Estimated by a model fitted to DFT

Formula; Symmetry; Case; Functional; Remark; Result
4H-SiC; -; interstitial Li next to interstitial N; ML-estimated HSE06; shallow levels aren't counted; ε(+1/0) referenced to the valence band edge 1.08 eV
HfO2; Pca21; interstitial Se diffusion, polar orthorhombic, charge -2; estimated r2SCAN; -; diffusion barrier 1.18 eV
wurtzite GaN; P63mc; nearest-neighbor pair of a Li atom at an interstitial site and a missing N atom; surrogate HSE06; shallow levels aren't counted; location of ε(+2/+1) above the valence band edge 2.38 eV
β-Ga2O3; -; Fe_Ga substitutional defect paired with I occupying one O site at nearest-neighbour distance; ML-predicted HSE06; -; binding energy (positive if they attract) (Fermi level at the host's own trapped hole's level) 0.01 eV
monoclinic ZrO2; -; V_Zr vacancy beside Si at an O site; ML-estimated HSE06; -; association energy for Si_O(+4) + v_Zr(-4) → Si_O–v_Zr(0) 5.99 eV
θ-Al2O3; C2/m; Sb on Al's site next to interstitial F; ML-predicted HSE06; shallow levels aren't counted; +1/-1 transition level relative to the CBM (downward) 2.32 eV